Machine-learning estimates, not calculations

ML-HSE06 predicts that Li on Zr's site next to Si on O's site in HfZrO4 [Pc] (an ordered alloy) has an Eb ((Li(Zr)-Si(O)) (q = -1) from Li(Zr) (q = -3) + Si(O) (q = +2), positive means attraction) of 2.78 eV.